Machine-learning estimates, not calculations

Within ML-estimated r2SCAN+rVV10, the interface between AgMg(110) and YVO4(110) (zircon structure) (remark: this method failed a lab check: a work of adhesion's change between two substrates) is found to have a work of separation of 0.84 J/m².
Pm-3m LuPd(110) on Imma Ca3GeO(121) was studied in ML-estimated r2SCAN+rVV10 (remark: this method failed a lab check: work of separation), where its work of separation equals 1.24 J/m².
a film of tetragonal Ba2OTe(001) on orthorhombic Sn2S3(001) was studied in ML-estimated r2SCAN+rVV10, where its work of separation equals 0.35 J/m².
Within ML-estimated r2SCAN+rVV10, a film of hexagonal TaS2(0001) on hexagonal MoS2(0001) (remark: this method failed a lab check: work of separation) is found to have a work of separation of 0.4 J/m².
the interface between Ir(111) and Ti-terminated Ti3AlC2(0001) (312 MAX structure) was studied in ML-estimated r2SCAN+rVV10 (remark: this method has passed no lab check, and failed one on pairs that react), where its work of separation equals 6.04 J/m².
Within ML-estimated r2SCAN+rVV10, a film of hexagonal Hf2S(10-12) on orthorhombic Ni3B(001) is found to have a work of separation of 4.46 J/m².
Within ML-estimated r2SCAN+rVV10, a film of hexagonal Nb3Te4(10-10) on B1 MgO(100) (remark: this method failed a lab check: work of separation) is found to have a work of separation of 0.63 J/m².
a film of antifluorite Rh2P(110) on cubic Cu3TaS4(110) was studied in ML-estimated r2SCAN+rVV10 (remark: this method failed a lab check: work of separation), where its work of separation equals 1.28 J/m².
Within ML-estimated r2SCAN+rVV10, Fm-3m Na2Se(111) on P63/mmc BaAgSb(0001) is found to have a work of separation of 0.74 J/m².
a film of hexagonal TaB2(0001) on tetragonal CuMnAs(001) was studied in ML-estimated r2SCAN+rVV10, where its work of separation equals 4.46 J/m².
a film of trigonal Ag2F(01-11) on NaCl-type InTe(110) was studied in ML-estimated r2SCAN+rVV10, where its work of separation equals 1.14 J/m².
Within ML-estimated r2SCAN+rVV10, a film of cubic Nb3Sn(100) on polar orthorhombic ZrO2(100) (remark: this method failed a lab check: work of separation) is found to have a work of separation of 2.43 J/m².
Within ML-estimated r2SCAN+rVV10, the interface between Ag(001) and SiC(10−10) (4H structure) (remark: this method failed its lab check) is found to have a work of separation of 2.12 J/m².
the interface between K(110) and MgTiO3(10−14) (ilmenite structure) was studied in ML-estimated r2SCAN+rVV10 (remark: this method failed a lab check: a work of adhesion's change between two substrates), where its work of separation equals 0.67 J/m².
Within ML-estimated r2SCAN+rVV10, a film of orthorhombic Te2SO7(110) on orthorhombic Sn2S3(001) is found to have a work of separation of 0.27 J/m².
Within ML-estimated r2SCAN+rVV10, a film of hexagonal Zr(0001) on cubic ScPt(111) is found to have a work of separation of 3.53 J/m².
a film of cubic Laves phase YRh2(100) on hexagonal HfB2(11-20) was studied in ML-estimated r2SCAN+rVV10, where its work of separation equals 4.4 J/m².
Cmcm HfGe2(010) on P-6m2 WC(10-11) was studied in ML-estimated r2SCAN+rVV10, where its work of separation equals 4.34 J/m².
Within ML-estimated r2SCAN+rVV10, Hf(0001) on Al2O3(0001) (corundum structure) (remark: this method failed a lab check: a work of adhesion's change between two substrates) is found to have a work of separation of 1.85 J/m².
Within ML-estimated r2SCAN+rVV10, P4/nmm BaHfN2(001) on Pnma Mg2SiO4(101) is found to have a work of separation of 1.71 J/m².
a film of cubic VN(100) on L12 ScRh3(100) was studied in ML-estimated r2SCAN+rVV10, where its work of separation equals 2.9 J/m².
Within ML-estimated r2SCAN+rVV10, F-43m GaSb(110) on Pm-3m RbCaF3(110) is found to have a work of separation of 0.74 J/m².
Within ML-estimated r2SCAN+rVV10, a film of rhombohedral NaHoS2(10-14) on cubic Rb2Se(110) is found to have a work of separation of 0.48 J/m².
Within ML-estimated r2SCAN+rVV10, I41/amd Sn(110) on I4/mmm HfH2(101) is found to have a work of separation of 1.6 J/m².